Neural-network predictions for known or invented materials (not first-principles results).

compound  space group  case  method  remark  result
Ga4SnAs2Te  I-42m  -  ML-r²SCAN  -  mean lattice thermal conductivity with one isotope of each element at 300 K by the Boltzmann equation in r2SCAN 15.6 W/(m K)
BaYCuTe2S  Cmcm  -  ML-r2SCAN+rVV10  -  mean electron mass 0.45 m_e
a-SiO2/a-HfO2 (oxide layer: 50% Ho + 50% V)  -  -  ML-r²SCAN  a learned potential made the glass; this method failed a lab check; the HfO2 is largely crystalline  threshold shift -0.197 V
CaYAu2In4  Amm2  (010) surface  ML-r²SCAN  -  surface energy 0.93 J/m2
Rb2AgInCl6  Fm-3m  -  ML-HSE06  -  electronic permittivity 3.13
C12H11IN2S  Cc  -  ML-r2SCAN+rVV10  -  mean electron mass 6.1 m_e
TiSn7Ge4O24  P3  -  ML-HSE06  -  electronic permittivity 4.07
CeZrSiPSe7  P1  lanthanum substituting for cerium, at the chemical potential limit most favorable to the defect  ML-r2SCAN with HSE06 band edges  further charges may be stable  formation energy with Fermi level in mid gap 0.79 eV